Every entry in this file is a machine-learned estimate of what the listed functional would return, not a calculated or measured result. Some random noise has been added.

Here the association energy (energy released on pairing, with all species neutral) for the first-neighbour pair formed by a single Co interstitial and the Co-on-Ge substitution in SiGe is given by ML-predicted HSE06 as 1.4 eV.
The short answer is that the ML-predicted HSE06 pair binding energy (energy of the isolated neutral defects minus that of the neutral pair) for one vanadium atom in place of a host Ge atom as a nearest neighbour of substitutional As on the Ge site in SiGe (F-43m) is 0.7 eV.
Question: For substitutional F on the Ge site and O on a host lattice site in adjacent positions in the Ge (Fd-3m) lattice, what is the binding energy (energy released when two neutral defects form a neutral pair) in ML-predicted HSE06? Answer: about 1.91 eV.
When an extra S atom between lattice sites next to Mo at an interstitial site in silicon is treated with ML-predicted HSE06, the binding energy (cost of moving the two defects far apart, all species neutral) is 0.9 eV.
We consider silicon containing interstitial Co and an interstitial O atom as nearest neighbours (remark: all defects neutral), for which the ML-predicted HSE06 pair binding energy is about 0.6 eV.
The value we adopt for the ML-predicted HSE06 binding energy of one Au atom in place of a host Ge atom with the Pd interstitial as its nearest neighbour in SiGe, ordered as zinc blende (the real alloy is random) (remark: all defects neutral) is about 1.3 eV.
Result for substitutional Li next to interstitial B in germanium, ML-predicted HSE06 level, binding energy (energy released when two neutral defects form a neutral pair): 4.31 eV.
In the case of the Se2Sn2V cluster in silicon, the total neutral-cluster binding energy from ML-predicted HSE06 is about 6.9 eV.
Here the pair binding energy (energy of the isolated neutral defects minus that of the neutral pair) for the As_Si substitutional defect immediately neighbouring the C-on-Ge substitution in SiGe (F-43m) is given by ML-predicted HSE06 as about -0.01 eV.
The value we adopt for the ML-predicted HSE06 binding energy (neutral pair relative to its separate neutral parts, positive if bound) of substitutional C on the Si site adjacent to a single Mo interstitial in Si (Fd-3m) is 0.3 eV.
Within the ML-predicted HSE06 approximation, the pairwise binding energy for substitutional C on the Si site and Cr substituting for Si on neighbouring sites in silicon (remark: all defects neutral) takes the value 1.5 eV.
Estimated cluster binding energy (isolated neutral vacancy and dopants minus the neutral cluster) for the vacancy-centred SbGa2V cluster in germanium (ML-predicted HSE06): 2.8 eV.
For Li at a site normally held by Si adjacent to an interstitial Li atom in SiGe, ordered as zinc blende (the real alloy is random), the association energy (energy released on pairing, with all species neutral) at the ML-predicted HSE06 level of theory is about 2.1 eV.
Applied to the Ga_Ge substitutional defect and one Re atom in place of a host Ge atom on neighbouring sites in Ge (Fd-3m) (remark: all defects neutral), ML-predicted HSE06 gives the pair binding energy as 0.0 eV.
